Estimates, from a fitted model

compound | ML-estimated Debye temperature [K]
Ni2Mn1.64Sn0.36: 348
InIr: 228
Pr(Sb3Ir)4: 247
Fe3Si2Te6: 184
YNi2.42Ga2.58: 349
Mn3RuSi (P213): 472
CaCu2Sb2 (I4/mmm): 230
Ca3Rh4Ge4: 280